Approximate values from a learned model for possibly hypothetical materials (not calculations)

crystal & space group & system & functional & remark & result \\
\hline
InGaSb$_{2}$(100) [zincblende (110)] contacted by WSi$_{2}$(110) & - & - & ML-r2SCAN+rVV10 with HSE06 band edges & this method failed a lab check & electron barrier -0.1 eV \\
H-terminated diamond(110)/LaZn interface & - & - & ML-r2SCAN meta-GGA & - & interface energy -0.1 J/m² \\
Hg2S3 & Fdd2 & - & ML-HSE06 hybrid DFT & - & estimated band gap 1.9 eV \\
Te$_{0.78}$Sb$_{0.13}$Ge$_{0.09}$ glass & - & - & ML-HSE06 hybrid DFT & a learned potential made the glass & estimated gap without tail states 1.1 eV \\
SiGe(110)/V$_{2}$Ga$_{5}$ interface & - & - & ML-r2SCAN meta-GGA & - & interface energy 1.0 J/m² \\
amorphous SiO2/HfO2 with an oxide layer of 75% Gd and 25% Y & - & - & ML-r2SCAN meta-GGA & a learned potential made the glass; this method failed a lab check; the HfO2 is largely crystalline & threshold shift -0.44 V \\
ThCu$_{2}$P$_{2}$(10-11)/ZrSe$_{3}$(001) interface & - & - & ML-r2SCAN+rVV10 & this method failed a lab check & work of separation 0.7 J/m² \\
FrP$_{2}$IO$_{8}$ & C2/m & (021) face & ML-r2SCAN+rVV10 & - & surface energy 0.5 J/m² \\
interface of LaAl$_{x}$Lu$_{1-x}$O$_{3}$ (x = 0.25) with LaGaO$_{3}$, (001) orientation, at the in-plane lattice constant of Ba$_{0.5}$Pb$_{0.5}$TiO$_{3}$ & - & - & an ML model of a dielectric-dependent hybrid + SOC & this method failed a lab check & hole barrier from the first layer into the second 0.5 eV \\
SnF2 & P42/nmc & temperature: 300 & ML-r2SCAN+rVV10 & - & mean lattice thermal conductivity with one isotope of each element at 300 K by the Boltzmann equation in r2SCAN 1.3 W/(m K) \\
BMgS$_{2}$ & P6$_{3}$/mmc & neutral B monovacancy ($\mathrm{V_{B}}$), B-rich chemical potentials & ML-r2SCAN meta-GGA & - & defect formation energy 0.7 eV \\
K$_{2}$BaTa$_{2}$O$_{7}$ & Fmmm & - & ML-r2SCAN meta-GGA & - & static permittivity 37 \\